Predictions of a model fitted to DFT for materials that may not exist

When Rb2Ni2US4 (space group C2/m) is calculated with ML-DFT (r2SCAN), the interband ε2 (0.75 eV) is 4.7.
We ran ML-DFT (r2SCAN) on Ni2RhAu (space group P4/mmm) and found that its interband ε2 (0.75 eV) is 71.
When SrNiAl3 (space group Pnma) is calculated with ML-DFT (r2SCAN), the interband ε2 (0.75 eV) is 43.
We ran ML-DFT (r2SCAN) on MnFe4Au (space group F-43m) and found that its interband ε2 (0.75 eV) is 44.